At the ML-r2SCAN+D3 level, a-Se0.52Sb0.22Ge0.17Si0.09 (remark: a learned potential made the glass) shows a formation energy per atom of -0.17 eV atom⁻¹.
At the ML-r2SCAN+D3 level, a-Ge0.58Te0.42 (remark: a learned potential made the glass) shows a formation energy per atom of 0.07 eV atom⁻¹.
According to ML-r2SCAN meta-GGA, amorphous silicon aluminum lanthanum oxynitride (Si0.47Al0.44La0.09O1.464N0.181) (remark: a learned potential made the glass) has a formation energy per atom of -2.85 eV atom⁻¹.
At the ML-r2SCAN meta-GGA level, amorphous silicon strontium oxynitride (Si0.95Sr0.05O1.277N0.449) (remark: a learned potential made the glass) shows a formation energy per atom of -2.35 eV atom⁻¹.
According to ML-r2SCAN meta-GGA, a-Al0.63Si0.37O1.69 (remark: a learned potential made the glass) has a formation energy per atom of -3.03 eV atom⁻¹.
At the ML-r2SCAN+D3 level, amorphous gallium-silicon-tellurium (10 at.% Ga, 20 at.% Si and 70 at.% Te) (remark: a learned potential made the glass) shows a formation energy per atom of -0.03 eV atom⁻¹.
According to ML-r2SCAN meta-GGA, amorphous silicon tantalum scandium oxynitride (Si0.9Ta0.05Sc0.05O1.455N0.364) (remark: a learned potential made the glass) has a formation energy per atom of -2.50 eV atom⁻¹.
According to ML-r2SCAN meta-GGA, a-La0.41Si0.34Al0.25O1.67 (remark: a learned potential made the glass) has a formation energy per atom of -3.35 eV atom⁻¹.